# Output of a DFT surrogate for materials that may not exist (not calculations)

formula & space group & system & theory & remark & result \\
\hline
two-layer HgO & - & - & ML-r2SCAN+rVV10 & this method failed a lab check & separation energy per unit area 0.451 J m-2 \\
Bi$_{14}$Mo$_5$O$_{36}$ & C2, No. 5 & B$_\text{i}$ & an ML model of the study of a defect (r2SCAN, against HSE06's band edges) & further charges may be stable & energy of formation of the defect with the Fermi energy at the gap centre, in the growth limit that favours it 0.41 eV \\
Li8TaNb7O24 & R3 & Li on Ta's site & ML-hybrid DFT (HSE06) & further charges may be stable & (0/-) thermodynamic transition level above the valence band edge 1.91 eV \\
indium arsenide/In$_{0.125}$Al$_{0.375}$Ga$_{0.5}$As$_{0.4375}$P$_{0.5625}$ heterojunction on a (001) GaAs substrate & - & - & ML-HSE06 + spin-orbit coupling & this method failed a lab check & ΔE$_v$ (InAs relative to In$_{0.125}$Al$_{0.375}$Ga$_{0.5}$As$_{0.4375}$P$_{0.5625}$) 0.73 eV \\
Ho$_2$Cu(SO$_4$)$_2$(TeO$_3$)$_2$ & P-1, No. 2 & (001) surface & ML-DFT (r2SCAN) & - & surface energy σ 0.49 J m-2 \\
glassy Ti$_{81}$Se$_{19}$ (at.%) & - & - & ML-r2SCAN+rVV10 & a learned potential made the glass & dens. 4.83 g/cm³ \\
amorphous Te63Ta33Ti4 oxide & - & - & ML-r2SCAN+rVV10 & a learned potential made the glass & elastic modulus (E) 60 GPa \\
scandium arsenide (100)/BST50(110) [perovskite (100)] interface & - & - & ML-r2SCAN+rVV10 & this method failed a lab check & work of separation per unit area 1.53 J m-2 \\